We used a machine-learned model to estimate what the named method would give for every value below; these are not calculations or measurements. Some random noise has been added.

[ML-predicted r2SCAN] The relaxed work of adhesion for Ir(111) on rock salt-type KCl(001) with 9.3 C atoms per square nanometre between them (remark: not checked against measurements) is 0.2 J/m².
According to ML-predicted r2SCAN, the dopant segregation energy (best interface site relative to the semiconductor interior, negative if the interface is preferred) for O at an interstitial site at the interface of TiRh3 on Si(001) (remark: an idealized interface) equals about -0.5 eV.
What does ML-predicted r2SCAN give for the segregation energy (negative when the best interface site is more stable than a site inside the semiconductor) of the B_Si substitutional defect at an interface site in the ScAl3/Si(110) stack (remark: an idealized interface)? -1.1 eV.
For reference, the ML-predicted HSE06 complex binding energy (sum of the two neutral formation energies minus that of the neutral pair) for the Hf interstitial adjacent to substitutional F on the O site in litharge-type SnO is 0.4 eV.
Going by ML-predicted HSE06, the neutral-state binding energy for the nearest-neighbour pair of the Cu_Si substitutional defect and substitutional Ba on the Si site in SiGe should be 1.09 eV.
According to ML-predicted r2SCAN, the segregation energy (energy change on moving the dopant from inside the semiconductor to its most stable interface site) for the Te-on-Si substitution at the boundary between Si(001) and a film of Hf3Si2 (remark: an idealized interface) equals -2.0 eV.
With exchange and correlation described by ML-predicted HSE06, the binding energy (cost of moving the two defects far apart, all species neutral) for the 1NN complex of a vacancy left by a missing Ge atom with vanadium at an interstitial site in SiGe is 2.7 eV.
For the neutral-pair binding energy of interstitial Mn and a single Pt interstitial side by side in crystalline InGaZnO4, with Ga and Zn ordered in rows, ML-predicted HSE06 yields 2.02 eV.
Density functional theory with ML-predicted HSE06 puts the neutral-pair binding energy (positive when the pair is more stable than its separate neutral parts) for SiGe containing S occupying one Ge site and Mg at a site normally held by Si as nearest neighbours at about 2.74 eV.
We consider a defect pair in Si with one Br atom in place of a host Si atom next to Y on a host lattice site, for which the ML-predicted HSE06 pair binding energy (neutral charge states, negative if unbound) is about 2.9 eV.
With exchange and correlation described by ML-predicted r2SCAN, the interface segregation energy (lowest-energy interface site minus semiconductor bulk site) for the Al interstitial at the junction of amorphous ErLaO3 and Si(001) (remark: an idealized interface; a learned potential made the glass) is about -3.1 eV.
For the segregation energy (final minus initial energy as the dopant leaves the semiconductor interior for the best interface site) of substitutional S on the Si site at the Si(001) face beneath a layer of TiCu (remark: an idealized interface), ML-predicted r2SCAN yields about -2.66 eV.
